ML-r2SCAN+rVV10 gives Cu$_3$TiS$_4$ (space group I-42m) a magnetic moment per atom of 0.027 μB/atom.
ML-DFT (r2SCAN) predicts that Y$_5$Er$_{12}$Tm$_5$Te$_2$ (space group C2/m) (remark: 4f moments left out) has a magnetic moment per atom of 0.001 μB/atom.
ML-DFT (r2SCAN) gives La$_2$Fe$_{19}$Ge$_7$ (space group P2$_1$/m) a magnetic moment per atom of 1.702 μB/atom.
ML-DFT (r2SCAN) predicts that MnAlGaFe$_3$Re (space group Pmm2) has a magnetic moment per atom of 0.001 μB/atom.
ML-r2SCAN+rVV10 gives K$_2$Ca$_3$Co$_8$Sn$_8$ (space group I4/mmm) a magnetic moment per atom of 0.001 μB/atom.
ML-DFT (r2SCAN) gives RbSbMo$_2$O$_8$ (space group P-1) a magnetic moment per atom of 0.000 μB/atom.
ML-DFT (r2SCAN) predicts that CoNi6Pd (space group P4/nmm) has a magnetic moment per atom of 0.834 μB/atom.
ML-r2SCAN+rVV10 gives Sc$_5$HgAu$_6$ (space group Immm) a magnetic moment per atom of 0.000 μB/atom.
ML-DFT (r2SCAN) predicts that CuIr4Pt3Rh8 (space group P2) has a magnetic moment per atom of 0.000 μB/atom.
ML-hybrid DFT (HSE06) gives AgCuMgGeTe$_4$ (space group I-4) a magnetic moment per atom of 0.000 μB/atom.
ML-DFT (r2SCAN) gives KEu(SeO$_4$)$_2$ (space group P-1) a magnetic moment per atom of 0.513 μB/atom.
ML-hybrid DFT (HSE06) gives Mo$_2$WO$_9$ (space group I-42d) a magnetic moment per atom of 0.000 μB/atom.